Output of a DFT surrogate for real and hypothetical materials (not first-principles results)

ML-r²SCAN+rVV10 with HSE06 band edges run on interface between Fe(110) and Sr-terminated SrHfO3(010) (orthorhombic perovskite structure) finished: barrier height ΦBn = 1.94 eV
ML-r²SCAN+rVV10 with HSE06 band edges run on interface between Ru(0001) and GaN(11−20) (wurtzite structure) finished: barrier height ΦBn = 1.34 eV
ML-r²SCAN+rVV10 with HSE06 band edges run on interface between Ti(0001) and SiO2(100) (rutile structure) finished: barrier height ΦBn = 2.87 eV
ML-r²SCAN+rVV10 with HSE06 band edges run on interface between Rh(001) and GaPO4(01−12) (berlinite structure) finished: barrier height ΦBn = 2.71 eV
ML-r²SCAN+rVV10 with HSE06 band edges run on interface between TiAl(101) and LiGaO2(010) (β-NaFeO2 structure) finished: barrier height ΦBn = 0.81 eV
ML-r²SCAN+rVV10 with HSE06 band edges run on interface between Ir(111) and CaWO4(001) (scheelite structure) finished: barrier height ΦBn = 1.72 eV
ML-r²SCAN+rVV10 with HSE06 band edges run on Re(0001) on LaPO4(010) (monazite structure) finished: barrier height ΦBn = 3.40 eV
ML-r²SCAN+rVV10 with HSE06 band edges run on Ir(001) on BeAl2O4(100) (olivine structure) finished: barrier height ΦBn = 5.39 eV
ML-r²SCAN+rVV10 with HSE06 band edges run on interface between Ag(111) and Ta3N5(110) (pseudobrookite structure) finished: barrier height ΦBn = 0.31 eV
ML-r²SCAN+rVV10 with HSE06 band edges run on CuPd(110) on LiGaO2(010) (β-NaFeO2 structure) finished: barrier height ΦBn = 1.99 eV
ML-r²SCAN+rVV10 with HSE06 band edges run on interface between Ag(111) and Y2O3(110) (bixbyite structure) finished: barrier height ΦBn = 2.78 eV
ML-r²SCAN+rVV10 with HSE06 band edges run on Sb(0001) on Sr-ended SrHfO3(010) (orthorhombic perovskite structure) finished: barrier height ΦBn = 3.81 eV
ML-r²SCAN+rVV10 with HSE06 band edges run on W(110) on ZrO2(111) (baddeleyite structure) finished: barrier height ΦBn = 1.30 eV
ML-r²SCAN+rVV10 with HSE06 band edges run on Tl(0001) on PbWO4(101) (scheelite structure) finished: barrier height ΦBn = 1.55 eV
ML-r²SCAN+rVV10 with HSE06 band edges run on interface between Ce(001) and AlN(11−20) (wurtzite structure) finished: barrier height ΦBn = 2.35 eV
ML-r²SCAN+rVV10 with HSE06 band edges run on interface between Pd(111) and ZnAl2O4(001) (spinel structure) finished: barrier height ΦBn = 3.15 eV